According to ML-HSE06 with spin–orbit coupling, the In₀.₁₂₅Al₀.₅₆₂₅Ga₀.₃₁₂₅P/In₀.₂₅Ga₀.₇₅P heterojunction (substrate: GaAs₀.₇₅Sb₀.₂₅(001)) (remark: this method failed a lab check) has a CBM of the second layer relative to the first layer of 0.2 eV.